Estimated by a model fitted to DFT

compound; functional; remark; work of separation W_sep [J/m^2]
LaMg₃ (111) [Fm3̄m] on top of Ta (110) [Im3̄m]; ML-estimated r2SCAN+rVV10; -; 2.63
MoP (0001) [P6̄m2] on top of OsAl₂ (001) [I4/mmm]; ML-estimated r2SCAN+rVV10; this method failed a lab check: work of separation; 4.32